Estimates, from a fitted model

For each compound: ML-estimated smallest direct gap [electron-volts]; ML-estimated enthalpy of formation ΔH_f [eV atom⁻¹]; ML-estimated highest Raman-active frequency [cm-1]; ML-estimated melting point [K]; ML-estimated band gap E_g [eV]
Sm2CuSbTe5 = 0.74, -1.0, 170, 1300, 0.55
Te3As = 0.54, -0.02, 200, 600, 0.69
(HfH3NH3)3Bi2I9 = 1.93, -0.54, 2400, 660, 1.27
Eu3Na2Sn2Se7.6S0.4 = 1.75, -1.4, 250, 1200, 1.69
CaCd3Ti4O12 = 3.80, -2.8, 770, 1700, 3.12
cubic In5GaB4As10 (F-43m) = 1.09, -0.08, 670, 1200, 0.85
Eu3Na2Sn2S8 = 2.04, -1.5, 320, 1300, 1.87
Ge0.32Sn0.68S = 1.36, -0.49, 310, 960, 1.29
monoclinic La1.31Bi0.69S3 (C2/m) = 1.82, -1.7, 310, 1600, 1.35
Ca3TmAl3N6 = 3.79, -1.5, 810, 2000, 3.58
AlIn3IH6SN2 = 3.09, -0.39, 2300, 680, 2.61
Cd3Te2Cl2 = 3.00, -0.8, 230, 910, 2.57
GeRe0.01Se1.99 = 2.12, -0.34, 320, 950, 2.27